These calculated values have been blurred a little, so none is exact

| Compound | System | Functional | Migration energy (in all three dimensions) [eV] |
|---|---|---|---|
| Ta | Re_Ta + V_Ta complex, bcc | approximate r2SCAN | 2.07 |